Neural-network predictions for real and hypothetical materials (not calculations)

crystal & space group & system & functional & remark & result \\
\hline
PaB$_{2}$C & #51 & - & ML-r2SCAN & - & bulk modulus B 221 GPa \\
a-Ti$_{0.62}$La$_{0.31}$B$_{0.07}$O$_{x}$N$_{y}$ (N/(N+O) = 0.39) & - & - & ML-r2SCAN & a learned potential made the glass & dielectric constant κ (static) 28.4 \\
a-Si$_{0.64}$Hf$_{0.26}$B$_{0.1}$O$_{x}$N$_{y}$ (N/(N+O) = 0.36) & - & - & ML-r2SCAN+rVV10 & a learned potential made the glass & ρ 4.45 g cm⁻³ \\
C$_{8}$H$_{12}$Se$_{2}$ & #64 & - & ML-r2SCAN+rVV10 & without LO-TO splitting & highest Γ-point phonon frequency 3149 1/cm \\
Ba5TeSe4 & P3m1 & - & ML-r2SCAN and r2SCAN+rVV10 & - & ε$_{s}$ 11.0 \\
Ru2CrSi & Fm-3m & at 300 K & ML-r2SCAN & - & isotope-pure lattice thermal conductivity (LTC) 40 W/(m K) \\
BiAlSeO6 & P312 & - & ML-r2SCAN & without LO-TO splitting & highest Γ-point phonon frequency 734 1/cm \\
Nb$_{13}$W$_{3}$ & #38 & - & ML-r2SCAN & - & bulk modulus B 196 GPa \\
PbTiO$_{3}$–BiGaO$_{3}$ heterointerface, coherently strained to (001)-oriented NdGaO$_{3}$ & - & - & an ML model of a dielectric-dependent hybrid + spin-orbit coupling & this method failed a lab check & conduction band offset (BiGaO$_{3}$ relative to PbTiO$_{3}$) 0.71 eV \\
amorphous C55Al33Mg12 oxide & - & - & ML-r2SCAN & a learned potential made the glass & dielectric constant κ (static) 5.70 \\
TlAgRhMo$_{2}$O$_{3}$(PO$_{4}$)$_{3}$ & #11 & - & ML-r2SCAN+U & without LO-TO splitting & highest Γ-point phonon frequency 1179 1/cm \\
Ag(111) on YTaO4(010) (M′-fergusonite structure) & - & - & ML-r2SCAN+rVV10 & this method failed a lab check & W$_{sep}$ 0.52 J/m² \\
amorphous Sc0.8Ti0.2O1.6 on 4H-SiC & - & - & ML-r2SCAN with hybrid band edges & a learned potential made the glass; this method failed a lab check & conduction band offset (Sc$_{0.8}$Ti$_{0.2}$O$_{1.6}$ relative to 4H-SiC) 0.18 eV \\
amorphous SiO2/HfO2 with an oxide layer of 75% Y and 25% Nd & - & - & ML-r2SCAN & a learned potential made the glass; this method failed a lab check; the HfO2 is largely crystalline & gate threshold voltage shift -0.447 V \\
Y$_{3}$MgCu$_{2}$(001) surface & #123 & - & ML-r2SCAN & - & WF 3.57 eV \\
amorphous P63Si26B11 oxide & - & - & ML-r2SCAN+rVV10 & a learned potential made the glass & ΔE$_{form}$ -2.45 eV atom⁻¹ \\